Machine-learning estimates, not calculations

When the Nb–Ti complex (Nb_Mo–Ti_Mo) in 2H-molybdenum disulphide is calculated with ML-HSE06, the binding energy (positive if they attract) (Fermi level at the conduction band's bottom) is -1.02 eV.

We ran ML-HSE06 on the Be–Mg complex (Be_In–Mg_In) in bixbyite indium(III) oxide [Ia-3, no. 206] and found that its binding energy (positive if they attract) (Be_In(+1) + Mg_In(0) → Be_In–Mg_In(+1)) is 0.92 eV.

We ran ML-HSE06 on As on Zr's site next to Si on O's site in monoclinic ZrO2 [P21/c] and found that its binding energy (positive if they attract) (As_Zr(-1) + Si_O(0) → As_Zr–Si_O(-1)) is 2.61 eV.

We ran estimated HSE06 on the Br–F complex (Br_O–F_i) in α-aluminum oxide and found that its binding energy (positive if they attract) (Br_O(+2) + F_i(+1) → Br_O–F_i(+3)) is 0.47 eV.

When the C–N complex (C_Hf–N_O) in HfZrO4 (HZO) [Pc, no. 7] (ordered alloy) is calculated with estimated HSE06, the binding energy (positive if they attract) (C_Hf(+2) + N_O(+5) → C_Hf–N_O(+7)) is 3.67 eV.

We ran ML-estimated HSE06 on Hf on Si's site next to Sc on Si's site in ZrSiO4 [I41/amd] and found that its binding energy (positive if they attract) (Hf_Si(+1) + Sc_Si(+1) → Hf_Si–Sc_Si(+2)) is 0.13 eV.

We ran ML-estimated HSE06 on the Cl–Cl complex (Cl_C–Cl_C) in 4H-silicon carbide and found that its binding energy (positive if they attract) (Cl_C(+2) + Cl_C(+2) → Cl_C–Cl_C(+4)) is -0.75 eV.

We ran ML-estimated HSE06 on S on N's site next to interstitial O in wurtzite GaN [P63mc] and found that its binding energy (positive if they attract) (S_N(+1) + O_i(0) → S_N–O_i(+1)) is -0.02 eV.

When the C–N complex (C_Mg–N_O) in MgO (magnesia) is calculated with estimated HSE06, the binding energy (positive if they attract) (C_Mg(0) + N_O(-1) → C_Mg–N_O(-1)) is 2.33 eV.

When the Sc–Na complex (Sc_Cd–Na_i) in CdTe (cadmium telluride) is calculated with surrogate HSE06, the binding energy (positive if they attract) (Fermi level at the conduction band's bottom) is -0.28 eV.

We ran surrogate HSE06 on the Ca–vacancy complex (Ca_Ge–v_O) in hexagonal germania and found that its binding energy (positive if they attract) (Fermi level at the host's own trapped hole's level) is 0.61 eV.

We ran ML-predicted HSE06 on Mo on Al's site next to Sc on Al's site in wurtzite AlN [P63mc] and found that its binding energy (positive if they attract) (Mo_Al(+3) + Sc_Al(0) → Mo_Al–Sc_Al(+3)) is -0.05 eV.